Estimates for ideal, clean interfaces

Q: What does surrogate r2SCAN+rVV10 give for hexagonal Zr(10-11) covered by tetragonal V3B2(201)?
A: The work of separation is 4.44 J/m².

Task: estimate the surrogate r2SCAN+rVV10 result for hexagonal VB2(10-12) covered by fcc Au(111).
Answer: work of separation 2.99 J/m²

Task: estimate the surrogate r2SCAN+rVV10 result for Im-3m Mo(110) on Pm-3m CsBr(110) (remark: this method failed a lab check: work of separation).
Answer: work of separation 0.53 J/m²

Task: estimate the surrogate r2SCAN+rVV10 result for cubic V3Si(100) covered by hexagonal Ru(0001).
Answer: work of separation 5.4 J/m²

Q: What does surrogate r2SCAN+rVV10 give for Pm-3m TiRu(110) on C2/c Ta6S(100)?
A: The work of separation is 3.99 J/m².

Task: estimate the surrogate r2SCAN+rVV10 result for cubic CuCl(110) covered by monoclinic TiS3(10-1).
Answer: work of separation 0.3 J/m²

Task: estimate the surrogate r2SCAN+rVV10 result for Nb(110) on a KBr(110) (rock salt type) substrate (remark: this method failed a lab check: a work of adhesion's change between two substrates).
Answer: work of separation 0.52 J/m²

Q: What does surrogate r2SCAN+rVV10 give for tetragonal Zr5Te4(110) covered by orthorhombic Nb2C(100)?
A: The work of separation is 2.26 J/m².

Q: What does surrogate r2SCAN+rVV10 give for Rh(001) on a N-ended TaN(10−12) (tungsten carbide structure) substrate (remark: this method has passed no lab check, and failed one on pairs that react)?
A: The work of separation is 3.04 J/m².

Task: estimate the surrogate r2SCAN+rVV10 result for I4/mcm Ta2B(001) on Pbca PdS2(001) (remark: this method failed a lab check: work of separation).
Answer: work of separation 2.84 J/m²

Q: What does surrogate r2SCAN+rVV10 give for tetragonal Sn(100) covered by cubic CoSi2(110)?
A: The work of separation is 1.75 J/m².

Q: What does surrogate r2SCAN+rVV10 give for hexagonal LaSeF(0001) covered by hexagonal V2AlC(0001) (remark: this method failed a lab check: work of separation)?
A: The work of separation is 1.27 J/m².

Q: What does surrogate r2SCAN+rVV10 give for hexagonal Sc5Si3(10-10) covered by orthorhombic YGe(010)?
A: The work of separation is 2.18 J/m².

Q: What does surrogate r2SCAN+rVV10 give for P6/mmm ThNi2(10-10) on Pm-3m KZnF3(110) (remark: this method failed a lab check: work of separation)?
A: The work of separation is 1.39 J/m².

Q: What does surrogate r2SCAN+rVV10 give for Pnma SrGd2O4(001) on F-43m LiZnP(110)?
A: The work of separation is 0.73 J/m².

Task: estimate the surrogate r2SCAN+rVV10 result for hexagonal Zr5Si3(10-10) covered by hexagonal Nb2GaC(0001).
Answer: work of separation 4.42 J/m²

Q: What does surrogate r2SCAN+rVV10 give for P6/mmm AlB2(10-11) on Pnma LaInO3(001) (remark: this method failed a lab check: work of separation)?
A: The work of separation is 2.23 J/m².

Task: estimate the surrogate r2SCAN+rVV10 result for Pm-3m YbPd(110) on Fm-3m Pt(111).
Answer: work of separation 3.55 J/m²

Task: estimate the surrogate r2SCAN+rVV10 result for α-Pt2Si(112) covered by antifluorite Ir2P(111).
Answer: work of separation 3.19 J/m²

Q: What does surrogate r2SCAN+rVV10 give for bcc Na(100) covered by tetragonal Mo5Si3(100)?
A: The work of separation is 1.37 J/m².

Q: What does surrogate r2SCAN+rVV10 give for hexagonal HfB2(10-11) covered by orthorhombic CuTe(001)?
A: The work of separation is 0.87 J/m².

Task: estimate the surrogate r2SCAN+rVV10 result for Pm-3n Nb3Au(100) on P-421c Pd4Se(001).
Answer: work of separation 4.92 J/m²

Q: What does surrogate r2SCAN+rVV10 give for P63/mmc PdTe(0001) on Cmcm YSi(001)?
A: The work of separation is 2.85 J/m².

Q: What does surrogate r2SCAN+rVV10 give for AgMg(110) on a BaO(110) (rock salt type) substrate (remark: this method failed a lab check: a work of adhesion's change between two substrates)?
A: The work of separation is 1.02 J/m².